Estimates for ideal, clean interfaces

ζ-Fe2N-type V$_{2}$C(010) on a tetragonal CuGaSe$_{2}$(101) substrate / ML-predicted r²SCAN+rVV10 (remark: this method failed a lab check: work of separation) / ideal work of separation 2.57 J m-2